Estimates for ideal, clean interfaces

{"formula": "monoclinic Pt3Si(110) with a hexagonal WC(10-10) overlayer", "xc": "estimated r²SCAN+rVV10", "work of separation [J/m²]": 3.51}
{"formula": "trigonal MgI2(0001) with a tetragonal Zr2Ni(211) overlayer", "xc": "estimated r²SCAN+rVV10", "remark": "this method failed a lab check: work of separation", "work of separation [J/m²]": 0.43}
{"formula": "orthorhombic Sr2Ta2O7(010) with an orthorhombic SrZrO3(001) overlayer", "xc": "estimated r²SCAN+rVV10", "work of separation [J/m²]": 1.09}
{"formula": "CrB-type TaB(010) with a FeB-type TiB(101) overlayer", "xc": "estimated r²SCAN+rVV10", "work of separation [J/m²]": 5.2}